Estimated by a model fitted to DFT

Calculations on Sc on Ga's site next to Sr on Zn's site in InGaZnO4 (space group P2/m) (an ordered alloy) with estimated HSE06 (remark: shallow levels aren't counted) yield a transition level above valence band (+2/+1) of 0.05 eV.
Calculations on a nearest-neighbor pair of Mg substituting for Si and a B atom occupying a C site in 4H-SiC (space group P63mc) with ML-HSE06 (remark: shallow levels aren't counted) yield a (0/-1) level measured from the valence band maximum of 0.86 eV.
Calculations on a nearest-neighbor pair of Ca substituting for Si and Ca in place of one Si atom in α-quartz SiO2 with surrogate HSE06 (remark: shallow levels aren't counted) yield a position of the 0/-1 level above the VBM of 3.17 eV.
With estimated HSE06, we obtain for the nearest-neighbour pair of substitutional Ta on the Ga site and the Sc_Ga substitutional defect in wurtzite GaN (remark: shallow levels aren't counted) a transition level for +1/0 relative to the VBM of 2.97 eV.
Calculations on a F_O substitution next to a tin atom occupying an aluminum site in corundum (Al2O3) with ML-HSE06 (remark: shallow levels aren't counted) yield a -2/-4 charge-state transition energy above the VBM of 8.02 eV.
Calculations on Ga on C's site next to interstitial Cu in diamond with ML-HSE06 (remark: shallow levels aren't counted) yield a position of the 0/-1 level above the VBM of 4.75 eV.
With estimated HSE06, we obtain for an extra, interstitial Co atom beside C in place of one Ga atom in zinc-blende GaAs (space group F-43m) (remark: shallow levels aren't counted) a transition level above valence band (+2/0) of 0.69 eV.
With ML-predicted HSE06, we obtain for one In atom in place of a host Hf atom adjacent to a single Hf vacancy in monoclinic HfO2 (remark: shallow levels aren't counted) a ε(-1/-3) − E_V of 2.12 eV.
With ML-predicted HSE06, we obtain for As on Ti's site next to Nb on Ti's site in anatase TiO2 (remark: shallow levels aren't counted) a +2/0 charge-state transition energy above the VBM of 3.26 eV.
Calculations on a complex of H at an interstitial site and vanadium at an interstitial site in diamond cubic Si with ML-predicted HSE06 (remark: shallow levels aren't counted) yield a (+1/0) thermodynamic transition level above the valence band edge of 0.65 eV.
Calculations on the Al_Si-Br_N pair in β-Si3N4 with ML-HSE06 (remark: shallow levels aren't counted) yield a location of ε(-1/-3) above the valence band edge of 5.77 eV.
With estimated HSE06, we obtain for a nearest-neighbor pair of a missing Zn atom and Ca on the Zn site in zinc-blende ZnSe (remark: shallow levels aren't counted) a +1/0 thermodynamic level (from VBM) of 0.02 eV.
With ML-HSE06, we obtain for one Nb atom in place of a host B atom adjacent to Sc substituting for B in hexagonal BN (remark: shallow levels aren't counted) a +1/0 thermodynamic level (from VBM) of 2.81 eV.
With ML-estimated HSE06, we obtain for the As_Ge-C_O complex in argutite (GeO2) (remark: shallow levels aren't counted) a +5/+3 level, VBM-referenced of 1 eV.
Calculations on substitutional Lu on the Sn site and a single Mo atom replacing Sn on neighbouring sites in rutile SnO2 (space group P42/mnm) with ML-predicted HSE06 (remark: shallow levels aren't counted) yield a transition level above valence band (+1/0) of 2.53 eV.
Calculations on As on the O sublattice directly beside Li at a site normally held by Zr in monoclinic ZrO2 (space group P21/c) with surrogate HSE06 (remark: shallow levels aren't counted) yield a 0/-2 level, VBM-referenced of 3.15 eV.
Calculations on the Zn_Zr substitutional defect next to the W-on-Si substitution in ZrSiO4 (space group I41/amd) with ML-estimated HSE06 (remark: shallow levels aren't counted) yield a thermodynamic -1/-2 level above the valence band of 4.9 eV.
Calculations on the nearest-neighbour pair of the C_S substitutional defect and Lu occupying one Mo site in bulk 2H-MoS2 with ML-HSE06 (remark: shallow levels aren't counted) yield a ε(-1/-2) − E_V of 1.28 eV.
With ML-estimated HSE06, we obtain for tin replacing a hafnium atom beside silicon at a hafnium site in zircon-type HfSiO4 (remark: shallow levels aren't counted) a 0/-2 charge-state transition energy above the VBM of 4.98 eV.
With ML-HSE06, we obtain for the Ga_Si-Re_Si complex in sinoite (Si2N2O) (remark: shallow levels aren't counted) a -1/-2 charge-state transition energy above the VBM of 5.34 eV.
With surrogate HSE06, we obtain for a nearest-neighbor pair of an O_N substitution and iron substituting for aluminum in wurtzite AlN (remark: shallow levels aren't counted) a +1/0 charge-state transition energy above the VBM of 2.34 eV.
Calculations on the H_i-N_i pair in periclase (MgO) with estimated HSE06 (remark: shallow levels aren't counted) yield a transition level above valence band (+2/+1) of 1.54 eV.
Calculations on P substituting for Hf with Se on the O sublattice as its nearest neighbour in HfZrO4 (space group Pc) (an ordered alloy) with ML-estimated HSE06 (remark: shallow levels aren't counted) yield a location of ε(+5/+3) above the valence band edge of 1.22 eV.
With ML-estimated HSE06, we obtain for the nearest-neighbour configuration of interstitial Na and the Sb-on-Ge substitution in germanium (remark: shallow levels aren't counted) a ε(+2/0) − E_V of 0.62 eV.
Calculations on the C-on-S substitution directly beside substitutional La on the W site in bulk 2H-WS2 with estimated HSE06 (remark: shallow levels aren't counted) yield a (-1/-2) level measured from the valence band maximum of 1.15 eV.
With estimated HSE06, we obtain for S on the O sublattice immediately neighbouring Sn occupying one In site in bixbyite In2O3 (remark: shallow levels aren't counted) a +3/+1 thermodynamic level (from VBM) of 1.12 eV.
With surrogate HSE06, we obtain for Nb on Sn's site next to Zn on Sn's site in alpha-SnO (space group P4/nmm) (remark: shallow levels aren't counted) a transition level for 0/-1 relative to the VBM of 0.26 eV.